In place of calculations or measurements, all entries below give a machine-learned model's estimate of what the named method would yield. Some random noise has been added.

The ML-estimated HSE06 binding energy (positive if they attract) (between neutral defects) for a pair made of substitutional platinum on the zinc site and the scandium interstitial (Pt_Zn–Scᵢ) in wurtzite ZnO is 3.8 eV.
For reference, the ML-estimated r2SCAN+rVV10 relaxed film-substrate work of separation for an overlayer of Pb(111) on ruthenium diboride-type RuB2(110) with 3.6 atoms/nm² of carbon at the buried interface (remark: this method has passed no lab check, and failed one on pairs that react) is about 1.6 J m-2.
As for the In(Al)-Sᵢ complex in zinc blende AlAs (No. 216), the pair binding energy for neutral pair from neutral constituents (positive = bound) with ML-estimated HSE06 comes out at 0.6 eV.
Property: relaxed work of separation; system: a layer of NiAl(110) on a substrate of FeB-type TiB(210) with 6.4e14 aluminum atoms per square centimetre sandwiched between them (remark: this method has passed no lab check, and failed one on pairs that react); ML-estimated r2SCAN+rVV10 value: about 2.8 J m-2.
According to ML-estimated HSE06, the neutral-interstitial binding energy for one vanadium atom in an interstitial position trapped by a cluster of one B substituted next to a vacancy in diamond-cubic Ge (Fd3̄m, No. 227) equals about 4.4 eV.
Turning to the Pt(001)/Re-terminated rhenium diboride-type ReB2(0001) interface after the addition of 6.9 atoms/nm² of carbon (remark: not checked against measurements), the ML-estimated r²SCAN work of separation (relaxed separated slabs minus the joined interface, per unit area, with the impurity on its preferred side) amounts to about 3.8 J m-2.
Checked the ML-estimated r2SCAN+rVV10 work of separation (relaxed, with the impurity staying on whichever surface gives the lower energy) for an overlayer of Au(001) on CrB-type VB(111) with boron at a coverage of 1.00 ML at the buried interface (remark: this method has passed no lab check, and failed one on pairs that react) and got about 2.85 J m-2.
For a system consisting of the Pb(001)-on-ζ-Fe2N-type Mo2C(111) interface carrying 2.7 atoms of sulfur per square nanometre (remark: this method has passed no lab check, and failed one on pairs that react), the ML-estimated r2SCAN+rVV10 work of separation is 1.2 J m-2.
The Eb (neutral pair from neutral constituents, positive means attraction) that ML-estimated HSE06 assigns to a vacancy of Si next to Li on Si's site in zinc-blende SiGe (F-43m, an ordered alloy) is about 2.0 eV.
For a film of Pb(001) on Fe2P-type Pd2Si(10-11) with a sheet density of 3.5e14 titanium atoms per cm² at the interface (remark: not checked against measurements), the relaxed interfacial work of separation at the ML-estimated r²SCAN level of theory is 1.3 J m-2.
Q: What is the ML-estimated r²SCAN best-site segregation energy for a single niobium interstitial where ScGe (CrB type) meets Si(110) (remark: an idealized interface)? A: -2.5 eV.
The pairing energy for neutral defects (isolated defects minus complex) obtained with ML-estimated HSE06 for a pair made of interstitial Sc and interstitial Al in diamond cubic silicon is 1.32 eV.
With exchange and correlation described by ML-estimated r²SCAN, the solute segregation energy (energy with the dopant at its preferred interface site less that with it in the semiconductor) for substitutional aluminum on the Si site at the CuTe (relaxed from COD 1526237)/Si(001) interface (remark: an idealized interface) is about -1.5 eV.
With the ML-estimated HSE06 functional, the E_bind (positive = bound) for neutral defects for the (Ca_Ge–N_Ge) defect complex in germanium works out to 3.0 eV.
